compound & symmetry & case & theory & remark & result \\
\hline
glassy Ge18Sb14Se32S36 (at.%) & - & - & ML-r²SCAN+D3 & a learned potential made the glass & formation energy -0.20 eV/atom \\
Ta2Mg4HfK2O12 & #74 & - & ML-r²SCAN & - & hole mass 2.80 m_e \\
Cd4CaSrSb4 & #53 & temperature: 300 & ML-r²SCAN+rVV10 & - & mean lattice thermal conductivity with one isotope of each element at 300 K by the Boltzmann equation in r2SCAN 0.69 W/(m K) \\
monolayer h-BN on Ta2Se & - & - & ML-r²SCAN+rVV10 with HSE06 band edges & this method failed a lab check & electron barrier 2.65 eV \\
β-(AlxGa1−x)2O3 (x = 0.625)/β-(InxGa1−x)2O3 (x = 0.125), coherently strained to (010)-oriented β-Al1.25In0.25Ga0.5O3 & - & - & an ML model of a dielectric-dependent hybrid+SOC & this method failed a lab check & electron barrier from the first layer into the second -1.60 eV \\
Bi3Te8 & #148 & (11-20) face & ML-r²SCAN & - & work function 4.65 eV \\
amorphous As62B33Sn5 oxide & - & - & ML-r²SCAN+rVV10 & a learned potential made the glass & Young's modulus 43.0 GPa \\
InxGa1−xAs (x = 0.75)/HgxCd1−xS (x = 0.3125), coherently strained to (001)-oriented Zn0.75Cd0.25Se & - & - & ML-HSE06+SOC & this method failed a lab check & hole barrier from the first layer into the second 1.17 eV \\
Ni4CuZn & #108 & - & ML-r²SCAN & - & bulk modulus 189 GPa \\
Si1−xGex (x = 0.6875)/Si0.34375Ge0.5625Sn0.09375, coherently strained to (001)-oriented Si0.25Ge0.75 & - & - & ML-HSE06+SOC & this method failed a lab check & electron barrier from the first layer into the second 0.02 eV \\
Zn4Pt3RhLa2 & #115 & - & ML-r²SCAN & - & plasma frequency 3.86 eV \\
C10H6O4 & Fdd2 & (110) surface & ML-r²SCAN & - & surface energy 0.15 J/m2 \\
TaNaB2PO8 & #11 & point defect Ce_Ta, in the growth that favours it most & ML-r²SCAN with HSE06 band edges & further charges may be stable & formation energy with Fermi level in mid gap 1.66 eV \\
La2NiCu4Si3 & P-4m2 & - & ML-r²SCAN & - & predicted band gap 0.00 eV \\
BeCdSi2As4 & I-4 & Si vacancy & ML-r²SCAN with HSE06 band edges & further charges may be stable & transition level above valence band (+1/0) 0.30 eV \\
SrAl2Se2S2 & Cccm & - & ML-r²SCAN and r²SCAN+rVV10 & - & static dielectric constant 8.3 \\
melilite-type Be2Y2SiO7 & - & - & ML-HSE & - & electronic permittivity 3.26 \\
Ba4Nb2TeO12 & R3m & K on Ba's site & ML-r²SCAN with HSE06 band edges & further charges may be stable & transition level above valence band (0/-1) 0.85 eV \\
glassy SiO2–La2O3–TiO2 (74.3 mol% SiO2, 14.3 mol% La2O3, 11.4 mol% TiO2) & - & - & an ML model of a learned potential & - & density 3.41 g/cm³ \\
TiCaTeO6 & #149 & point defect As_O & ML-DD-RSH-CAM & further charges may be stable & transition level above valence band (+1/0) 4.17 eV \\
Tl2TiHf7Ba7F48 & #4 & - & ML-r²SCAN & - & electronic permittivity 2.37 \\
glassy Al2O3–SnO2 (94.2 mol% Al2O3, 5.8 mol% SnO2) & - & - & ML-r²SCAN+rVV10 & a learned potential made the glass & density 3.37 g/cm³ \\
Rh3Pd7Zn2 & #69 & interchange of one Zn atom and one Pd atom, charge: 0 & ML-r²SCAN & - & energy to exchange two nearby atoms 0.05 eV \\
O in the Ni matrix (T = 450 K) & - & - & ML-r²SCAN & - & free energy of segregation to grain boundaries -1.33 eV \\
TaHfN3 & #63 & (131) face & ML-r²SCAN & - & surface energy 1.68 J/m2 \\
melt-quenched amorphous Fe66In20Zr14 (at.%) & - & - & ML-r²SCAN & a learned potential made the glass; the modulus is about 15% above a fully relaxed glass's & Young's modulus 97 GPa \\
Sr8AsP5 & #82 & - & ML-r²SCAN+rVV10 & - & bulk modulus 43.5 GPa \\
Ni7B3 & #186 & Ni vacancy (V_Ni) diffusion, path: the easiest & ML-r²SCAN on a learned potential's paths & - & migration barrier 1.14 eV \\
Nb3Al5Hg2F30 & R32 & - & ML-HSE & - & predicted band gap 2.94 eV \\
Li2Te(111) covered by BaB2Se6(001) & - & - & ML-r²SCAN+rVV10 with HSE06 band edges & - & valence offset (film less substrate) -1.27 eV \\
Fe8CdMg7CaBa7F56 & #194 & - & ML-r²SCAN+U & without LO-TO splitting & highest zone-center phonon 632 cm-1 \\
Al2Ag3Ca & #63 & - & ML-r²SCAN & - & formation energy -0.23 eV/atom \\